Properties predicted by machine learning (not simulated directly):

ML-r2SCAN+rVV10 run on ZrO₂(001) (P4₂/nmc)/CaIn₂P₂(0001) (P6₃/mmc) junction (remark: this method failed a lab check) finished: work of separation = 0.96 J/m²